# Machine-learning estimates

Al4 Ga3 La1 Se12 [No. 36]
functional: ML-HSE
electronic part of the relative permittivity (ε_el): 5.96

BaLaCuTe3 [Cmcm]
functional: ML-HSE
electronic part of the relative permittivity (ε_el): 7.30

Cu2Si3O8 [P21/c]
functional: ML-r²SCAN
high-frequency dielectric constant ε_∞ (r2SCAN): 3.05

Ba2 Bi2 Ca1 [No. 36]
functional: ML-r²SCAN and r²SCAN+rVV10
electronic part of the relative permittivity (ε_el): 8.4

Al1 B1 Li1 S4 Tl1 [No. 7]
functional: ML-r²SCAN
high-frequency dielectric constant ε_∞ (r2SCAN): 5.26

Si1 Sn1 [No. 216]
functional: ML-HSE06+D3
electronic part of the relative permittivity (ε_el): 13.4

Au1 Ge1 Rb1 S3 [No. 12]
functional: ML-r²SCAN and r²SCAN+rVV10
electronic part of the relative permittivity (ε_el): 4.68

Gd1 O4 Zr1 [No. 12]
functional: ML-r²SCAN
electronic part of the relative permittivity (ε_el): 4.23

K2 Mg6 Te7 [No. 102]
functional: ML-r²SCAN
electronic part of the relative permittivity (ε_el): 4.77

Be1 Cr4 Se8 Zn1 [No. 216]
functional: ML-HSE
electronic part of the relative permittivity (ε_el): 8.9

SrIn2SnO6 [Cmcm]
functional: ML-r²SCAN
high-frequency dielectric constant ε_∞ (r2SCAN): 3.67

Bi2 Br3 F5 O5 Pb6 [No. 218]
functional: ML-r²SCAN
electronic part of the relative permittivity (ε_el): 4.86

B2 O5 Te1 [No. 15]
functional: ML-r²SCAN
electronic part of the relative permittivity (ε_el): 3.18

Ag3 Ga1 S3 [No. 14]
functional: ML-HSE
electronic part of the relative permittivity (ε_el): 6.46

K4(Se2)(SeH)2 [C2/m]
functional: ML-r²SCAN and r²SCAN+rVV10
electronic part of the relative permittivity (ε_el): 3.47

Ba1 O7 Pu2 Rb2 [No. 139]
functional: ML-r²SCANh
electronic part of the relative permittivity (ε_el): 4.03

C1 Hf1 O4 [No. 187]
functional: ML-r²SCAN
high-frequency dielectric constant ε_∞ (r2SCAN): 3.35

Ba2Si7Ge7N24 [Cc]
functional: ML-r²SCAN
electronic part of the relative permittivity (ε_el): 4.49

Fr2Al2Te3Se [C2]
functional: ML-r²SCAN
high-frequency dielectric constant ε_∞ (r2SCAN): 4.62

Cu3 P4 Sb1 Se8 [No. 205]
functional: ML-r²SCAN
high-frequency dielectric constant ε_∞ (r2SCAN): 11.2

Lu2 Mg3 O8 Pd1 [No. 12]
functional: ML-r²SCAN
electronic part of the relative permittivity (ε_el): 4.41

Ag1 Bi1 Sr1 Te3 [No. 11]
functional: ML-r²SCAN and r²SCAN+rVV10
electronic part of the relative permittivity (ε_el): 11.1

Fe1 Ge1 O1 Te1 [No. 19]
functional: ML-r²SCAN
electronic part of the relative permittivity (ε_el): 13.1

GeC6As2H18F4 [No. 14]
functional: ML-r²SCAN
high-frequency dielectric constant ε_∞ (r2SCAN): 2.50

Fe2 Ga2 Mn1 Ni1 O8 [No. 82]
functional: ML-HSE06, on the structure from r²SCAN+U
electronic part of the relative permittivity (ε_el): 4.20

Ga1 Li6 Mg1 O21 P1 Zn13 [No. 2]
functional: ML-r²SCAN+U and HSE06
electronic part of the relative permittivity (ε_el): 3.36

ZrLiO4 [P2/c]
functional: ML-HSE
electronic part of the relative permittivity (ε_el): 3.72

F8 Ge1 Hf1 [No. 15]
functional: ML-HSE
electronic part of the relative permittivity (ε_el): 2.24

Cl1 Lu1 O3 Se1 [No. 62]
functional: ML-r²SCAN
high-frequency dielectric constant ε_∞ (r2SCAN): 3.21

Br24 Cs1 Na7 U4 [No. 164]
functional: ML-HSE
electronic part of the relative permittivity (ε_el): 3.01

Cs1 Rb1 Sm2 Sr1 Te6 Zn1 [No. 2]
functional: ML-r²SCAN
high-frequency dielectric constant ε_∞ (r2SCAN): 5.73

Ca1 Nb2 O6 [No. 25]
functional: ML-PBEsol+U
electronic part of the relative permittivity (ε_el): 5.38